Machine-learning estimates, not calculations

{"formula": "Sb(0001)/CdF2(110) stack", "xc": "estimated r2SCAN+rVV10", "remark": "this method failed a lab check: a work of adhesion's change between two substrates", "interfacial work of separation [J m-2]": 0.54}
{"formula": "cubic BaF2(110) with an orthorhombic CaCl2(110) overlayer", "xc": "estimated r2SCAN+rVV10", "interfacial work of separation [J m-2]": 0.43}